Values estimated by a neural network for materials that may not exist

ZrMnN2 [P2_1/c], 300 K / ML-r2SCAN meta-GGA / tunnelling percent of conductivity 4.3
BaLaAgTe2Se [Cmcm], 300 K / ML-r²SCAN+rVV10 / tunnelling percent of conductivity 6.8
Mg2Tl2S3 [C2/m], 300 K / ML-r2SCAN meta-GGA / tunnelling percent of conductivity 21.7
BiCrTeO6 [P-31c], 300 K / ML-r²SCAN+U / tunnelling percent of conductivity 5.0
Bi2Ge3Te6 [R3m], 300 K / ML-r²SCAN+rVV10 / tunnelling percent of conductivity 9.4
Ca3AlBrO10 [Pbcn], 300 K / ML-r²SCAN+rVV10 / tunnelling percent of conductivity 14.8
Sr3Cr2Ge3O12 [Ia-3d], 300 K / ML-r2SCAN meta-GGA / tunnelling percent of conductivity 8.6
CaSc2F8 [P4/mcc], 300 K / ML-r2SCAN meta-GGA / tunnelling percent of conductivity 24.8
SrCu4O3 [I-4], 300 K / ML-r2SCAN meta-GGA / tunnelling percent of conductivity 21.5
SnI2 [P-3m1], at 300 K / ML-r²SCAN+U+rVV10 / tunnelling percent of conductivity 10.3
KLuZnS3 [Cmcm], 300 K / ML-r2SCAN meta-GGA / tunnelling percent of conductivity 5.4
InAlTeO6 [P-31c], 300 K / ML-r2SCAN meta-GGA / tunnelling percent of conductivity 2.2
RbAuF4 [I4/mcm], 300 K / ML-r2SCAN meta-GGA / tunnelling percent of conductivity 23.3
Sr2Cu2S3 [C2/m], at 300 K / ML-r2SCAN meta-GGA / tunnelling percent of conductivity 4.5
TiV2O4 [P-1], 300 K / ML-r²SCAN+U / tunnelling percent of conductivity 2.1
Ti2In5Bi7O22 [C2], 300 K / ML-r2SCAN meta-GGA / tunnelling percent of conductivity 40.8
LaAl15O24 [I41/acd], at 300 K / ML-r2SCAN meta-GGA / tunnelling percent of conductivity 15.1
RbNbW2O9 [Cmm2], at 300 K / ML-r2SCAN meta-GGA / tunnelling percent of conductivity 27.6
Ce7Mo7O30 [R-3], 300 K / ML-r²SCAN+U / tunnelling percent of conductivity 22.0
Cu3Ba2AsO6 [R-3c], 300 K / ML-r2SCAN meta-GGA / tunnelling percent of conductivity 23.1
HfTi3Sn4S12O4 [I4_1md], 300 K / ML-r2SCAN meta-GGA / tunnelling percent of conductivity 16.7
CsSmZnTe3 [Cmcm], 300 K / ML-r²SCAN+rVV10 / tunnelling percent of conductivity 7.6
BaGeTa2O8 [P-3], 300 K / ML-r2SCAN meta-GGA / tunnelling percent of conductivity 15.9
FeOBr [Pmmn], 300 K / ML-r²SCAN+U+rVV10 / tunnelling percent of conductivity 1.8
SrMg(VO4)F [Cc], 300 K / ML-r2SCAN meta-GGA / tunnelling percent of conductivity 29.2
YBiSe3 [P2_1/m], 300 K / ML-r²SCAN+rVV10 / tunnelling percent of conductivity 6.3
LiAu(IO3)4 [C2], 300 K / ML-r2SCAN meta-GGA / tunnelling percent of conductivity 20.9
Na4AlCr3O8 [R-3m], 300 K / ML-r²SCAN+U / tunnelling percent of conductivity 2.4
K2Nb3Au5S10 [P6_3/mmc], 300 K / ML-r2SCAN meta-GGA / tunnelling percent of conductivity 22.5
BaGa2GeTe5 [Pm], 300 K / ML-r2SCAN meta-GGA / tunnelling percent of conductivity 14.3
La4MnCr2SbO16 [Cmc2_1], 300 K / ML-r²SCAN+U / tunnelling percent of conductivity 26.7
K10Li2Si3Ni2GeO16 [C2/c], 300 K / ML-r²SCAN+U / tunnelling percent of conductivity 48.5